Values estimated by a neural network for known or invented materials (not calculations).

1. P2/c NiWO4(120) on Fd-3m Si(110), fit 2: ML-r2SCAN+rVV10 with HSE06 band edges conduction band offset of NiWO₄ with respect to Si 0.2 eV